Calculated results with some random noise added

We ran approximate hybrid DFT (HSE06) on a cadmium-for-indium substitution paired with a beryllium-for-indium substitution in zinc-blende indium(III) phosphide (remark: the host may rearrange around Be_In–Cd_In(0)) and found that its transition level below conduction band (0/-2) is 1.55 eV. When a tungsten-for-hafnium substitution paired with a magnesium-for-hafnium substitution in monoclinic hafnium dioxide [P2_1/c] is calculated with approximate hybrid DFT (HSE06) (remark: the host may rearrange around Mg_Hf–W_Hf(+2)), the transition level below conduction band (+2/0) is 4.83 eV. When a carbon-for-oxygen substitution paired with an aluminum-for-gallium substitution in monoclinic gallia is calculated with approximate hybrid DFT (HSE06), the transition level below conduction band (0/-1) is 0.18 eV. When a lanthanum-for-zirconium substitution paired with an aluminum-for-hafnium substitution in ordered Hf0.5Zr0.5O2 [Pc] (an ordered alloy) is calculated with approximate hybrid DFT (HSE06) (remark: Al_Hf–La_Zr(0) can rearrange into a lower defect; the host may rearrange around Al_Hf–La_Zr(0); Al_Hf–La_Zr can rearrange into a lower defect), the transition level below conduction band (0/-2) is 3.56 eV.